* K3Sn [P21/m]: ML-r²SCAN density 2.11 g/cm³
* NbRhP [P-62m]: ML-r²SCAN density 8.79 g/cm³
* tungsten mononitride [Fm-3m]: ML-GGA-PBEsol density 16.4 g/cm³
* Ti3Fe2N [P-3m1]: ML-r²SCAN density 6.01 g/cm³